Estimated by a model fitted to DFT

{"compound": "film of cubic Pd(110) on orthorhombic GdScO3(100)", "method": "ML-estimated r2SCAN+rVV10", "remark": "this method failed a lab check: work of separation", "ideal work of separation [J/m2]": 1.95}
{"compound": "film of tetragonal Nb5Ge3(110) on monoclinic ScNbO4(110)", "method": "ML-estimated r2SCAN+rVV10", "remark": "this method failed a lab check: work of separation", "ideal work of separation [J/m2]": 2.04}